Estimates, from a fitted model

# ML-estimated formation enthalpy [eV per atom]; ML-estimated rigidity modulus [gigapascals]; ML-estimated highest optical phonon frequency [cm^-1]
Al7Ni3 -0.46 72 396
CdGe2 0.08 23 204
LuGe6H6 -0.04 26 1445
Fe2TeO4 [Pnma] -1.39 36 759
HoNaBr4 -2.04 7.5 203
holmium sesquiselenide -2.10 29 205
TbNiB -0.51 50 599
WZn2O5 -1.99 44 932
lutetium(III) bromide -2.12 9 209
PrNbO4 [P21/c] -3.39 53 815
ZrSb3Bi -0.39 31 190
PbCu2 0.09 28 215
BaO3 -1.63 25 971
KIF2 -1.95 8 391
Cs6Y3Ag8Te2Cl19 -1.67 10 284